Machine-learning estimates, not calculations

compound  theory  remark  ideal work of separation [J/m²]
tetragonal Ta3B2(100) grown on orthorhombic RuSb2(110)  ML-r2SCAN+rVV10  this method failed a lab check: work of separation  3.3